Machine-learning estimates, not calculations

Compound & Theory & Remark & Result \\
\hline
Zr5Te6 (11-20)/strontium chloride (110) stack & ML-predicted r2SCAN+rVV10 & this method failed a lab check: work of separation & ideal work of separation (W_sep) 0.6 J/m^2 \\
Pb(001) on TiAl-ended Ti3AlC(001) (antiperovskite structure) & ML-predicted r2SCAN+rVV10 & this method has passed no lab check, and failed one on pairs that react & separation work 1.6 J/m^2 \\
dihafnium sulfide (0001)/RbTbS2 (10-14) stack & ML-predicted r2SCAN+rVV10 & this method failed a lab check: work of separation & ideal work of separation (W_sep) 1.8 J/m^2 \\
niobium (110)/gadolinium vanadate (110) stack & ML-predicted r2SCAN+rVV10 & this method failed a lab check: work of separation & ideal work of separation (W_sep) 2 J/m^2 \\
Cmcm ScGe(111) on P21/c NdPO4(010) & ML-predicted r2SCAN+rVV10 & this method failed a lab check: work of separation & ideal work of separation (W_sep) 0.9 J/m^2 \\
zirconium diboride (10-11)/praseodymium (0001) stack & ML-predicted r2SCAN+rVV10 & - & ideal work of separation (W_sep) 2.8 J/m^2 \\
zirconium triselenide (001)/scandium nitride (100) stack & ML-predicted r2SCAN+rVV10 & - & ideal work of separation (W_sep) 0.6 J/m^2 \\
potassium (110)/tellurium trioxide (01-12) stack & ML-predicted r2SCAN+rVV10 & this method failed a lab check: work of separation & ideal work of separation (W_sep) 2.9 J/m^2 \\
magnesium cyanamide (01-12)/barium bromide (001) stack & ML-predicted r2SCAN+rVV10 & - & ideal work of separation (W_sep) 0.5 J/m^2 \\
titanium nitride (100)/Pd3Te2 (110) stack & ML-predicted r2SCAN+rVV10 & - & ideal work of separation (W_sep) 1.3 J/m^2 \\
hexagonal cadmium sulfide (0001)A/CaMg2Sb2 (0001) stack & ML-predicted r2SCAN+rVV10 & - & ideal work of separation (W_sep) 0.8 J/m^2 \\
vanadium dihydride (111)/cobalt disilicide (110) stack & ML-predicted r2SCAN+rVV10 & - & ideal work of separation (W_sep) 2.7 J/m^2 \\